Compound, Symmetry, Case, Method, Remark, Result
Sc3NiIrMgZn3, Cm, -, ML-r2SCAN meta-GGA, -, predicted band gap 0.00 eV
GOS(01-11) surface, P-3m1, from the bulk band edges, ML-r2SCAN meta-GGA, -, ionization energy 5.63 eV
CdGaSbSe, R3m, "hydrogen at an interstitial site, in the growth that favours it most", ML-r2SCAN+rVV10 with HSE06 band edges, further charges may be stable, formation energy ΔE_f with the Fermi level at the center of the bandgap 1.70 eV
"amorphous Si-Al-Sc-Mg-O-N (cation ratio Si:Al:Sc:Mg = 42:34:18:6, N/(N+O) = 0.38)", -, -, an ML model of a learned potential, -, mass per unit volume 3.02 g/cm^3
GeNbMoO5N, P3, -, ML-r2SCANh, -, static k value 19.6
indium(III) fluoride, R-3c, -, ML-HSE06 hybrid DFT, -, predicted band gap 6.43 eV
YbMg2Bi2, P-3m1, -, ML-r2SCAN+rVV10, -, plasma frequency 0.77 eV
Ti, P63/mmc, dilute Ag solute, ML-r2SCAN meta-GGA, -, solution energy relative to the elemental solute 0.43 eV